Learned estimates of DFT results for known or invented materials:

## TlV4Ta6S2 (Cm), (001) surface
ML-DFT (r2SCAN) results
r2SCAN-calculated hydrogen adsorption energy ΔE_H: -0.3 eV

## RuB2 on O-terminated diamond(110)
ML-r2SCAN with HSE06 band edges results
remark: this method failed a lab check
Schottky barrier to the conduction band: 3.2 eV